Cu₂C₅NH₄TeBr (Pc, monoclinic) | ML-r²SCAN + spin-orbit coupling | r2SCAN+SOC band gap 1.27 eV
Li₆AcAg₃I₃Br₉ (Cmcm, orthorhombic) | ML-r²SCAN + spin-orbit coupling | r2SCAN+SOC band gap 3.20 eV
K4RbBr5 (Immm) | ML-r²SCAN + spin-orbit coupling | r2SCAN+SOC band gap 4.94 eV
C18H13Cl3S3 (P-1) | ML-r²SCAN + spin-orbit coupling | r2SCAN+SOC band gap 2.09 eV